Surrogate-model predictions

| crystal | space group | system | theory | remark | (+/0) thermodynamic transition level above the valence band edge [eV] |
|---|---|---|---|---|---|
| polar orthorhombic HfO₂ | #29 | Mnᵢ-Sr_Hf associate | ML-DFT-HSE06 | shallow levels aren't counted | 2.6 |